Output of a DFT surrogate (not simulated directly):

[ML-r2SCAN meta-GGA] elemental ruthenium (Ru) (P63/mmc, no. 194), isolated Zn solute atom: E_sol relative to the pure solute element = 0.47 eV
[ML-r2SCAN and r2SCAN+rVV10] LiSmTe2 (R-3m, no. 166): electronic dielectric constant = 7.71
[ML-r2SCAN+U] Cu2Nb2O7 (C2/m), (010) surface, from the bulk band edges: VBM depth below vacuum = 6.94 eV
[ML-r2SCAN meta-GGA] Ce7In35Sb2Pt5Rh7 (Pmm2, no. 25): E_f = -0.60 eV atom⁻¹
[ML-r2SCAN and r2SCAN+rVV10] Na4CaSi2Te6 (C2, no. 5): εs = 9.7
[ML-r2SCAN+rVV10] a-La0.41Hf0.35Ta0.24O1.915 (remark: a learned potential made the glass): ΔE_form = -3.61 eV atom⁻¹
[ML-r2SCAN with HSE06 band edges] RbSn2(PO4)3 (R-3, no. 148), Si substitutional on O (SiO) (remark: further charges may be stable): E(0/-1) - E_VBM = 4.30 eV
[ML-r2SCAN meta-GGA] a-Ge0.73Al0.13Ti0.08La0.06O1.905 (remark: a learned potential made the glass): εs = 8.1